Surrogate-model predictions for possibly hypothetical materials (not simulated directly).

1. Tl₄TeCl₂ (I4̄2d): ML-r2SCAN+rVV10 electron band mass 0.40 m0
2. amorphous IGZO (Ga:In:Zn = 53:32:15): ML-r2SCAN+rVV10 (remark: a learned potential made the glass) formation energy -1.87 eV per atom